# Learned estimates of DFT results (not simulated directly)

When monoclinic Ca3HfV12O32 [C2/m] is calculated with ML-r2SCAN+U, the shear modulus G is 41.1 GPa. We ran ML-DFT-r2SCAN on trigonal BaLa4Ti4O15 [P-3] (remark: without LO-TO splitting) and found that its highest-frequency Γ mode without LO–TO splitting is 782 cm-1. We ran ML-r2SCAN+rVV10 on AlP(110) [F-43m] grown on Ni(100) [Fm-3m] (remark: this method failed a lab check) and found that its W_sep is 3.17 J/m^2. We ran ML-DFT-r2SCAN on rhombohedral Na8CeO6 [R-3] (remark: without LO-TO splitting) and found that its highest-frequency Γ mode without LO–TO splitting is 511 cm-1. When the interface of In0.75Al0.25As with GaAs (substrate: InP(001)) is calculated with ML-HSE06+SOC (remark: this method failed a lab check), the conduction band offset of GaAs with respect to In0.75Al0.25As is 0.04 eV. We ran ML-HSE06+SOC on the interface of Al0.75Ga0.25P with Al0.875Ga0.125As (substrate: GaAs0.75P0.25(001)) (remark: this method failed a lab check) and found that its valence band offset of Al0.75Ga0.25P with respect to Al0.875Ga0.125As is -0.38 eV. We ran ML-r2SCAN+rVV10 on monolayer MoSe2 on VS2 and found that its ideal work of separation (unrelaxed) is 0.35 J/m^2. When the interface of ZnS0.625Te0.375 with AlAs (substrate: In0.375Al0.625As(001)) is calculated with ML-HSE06+SOC (remark: this method failed a lab check), the valence band offset of ZnS0.625Te0.375 with respect to AlAs is -0.03 eV. When orthorhombic Ba3Pd3Ag8 [Immm] is calculated with ML-DFT-r2SCAN, the intraband plasma frequency is 3.63 eV. We ran ML-DFT-r2SCAN on glassy 77.3SiO2–12.3Al2O3–10.4La2O3 (mol%) (remark: a learned potential made the glass) and found that its per-atom formation energy is -3.10 eV/atom. When monoclinic Sc4NbC4 [C2/m] is calculated with ML-r2SCAN+rVV10, the shear modulus G is 111 GPa. When hexagonal TiZrSi [P-62m] is calculated with ML-r2SCAN+rVV10, the formation enthalpy is -0.79 eV/atom. We ran an ML model of a dielectric-dependent hybrid+SOC on the interface of NaTa0.25Sb0.75O3 with AgTa0.25Nb0.75O3 (substrate: BaTiO3(001)) (remark: this method failed a lab check) and found that its valence band offset of NaTa0.25Sb0.75O3 with respect to AgTa0.25Nb0.75O3 is -1.18 eV. When ZrTe(11-20) [P-6m2] grown on BaAu2O4(100) [I4_1/a] is calculated with ML-r2SCAN+rVV10 (remark: this method failed a lab check), the W_sep is 4.04 J/m^2. We ran ML-r2SCAN+rVV10 on the 1L PbI2/NbSe2 interface and found that its ideal work of separation (unrelaxed) is 0.20 J/m^2. When P6/mmm TaB2(10-12) on P-3m1 TiS2(0001) is calculated with ML-r2SCAN+rVV10 (remark: this method failed a lab check), the W_sep is 2.15 J/m^2.